## X1 oxyorthosilicate-type La2SiO5(100)/NiAl(110) interface
ML-r2SCAN+rVV10 with HSE06 band edges results
electron barrier height: 2.45 eV